Estimates, from a fitted model

In what follows, the ML-estimated elastic constant C44 of TiC0.8554Ge0.0546 is taken as 183 GPa.